Surrogate-model predictions for possibly hypothetical materials:

MgGe3O8 [C2/c] / ML-r2SCAN+U / estimated band gap 2.64 eV
Nb5Ta2 [I4/mmm] / ML-r²SCAN / estimated band gap 0.00 eV
IrPt2Zn3 [Cmmm] / ML-r²SCAN / estimated band gap 0.00 eV
PtGe2Te4 [P3m1] / ML-r2SCAN+rVV10 / estimated band gap 0.00 eV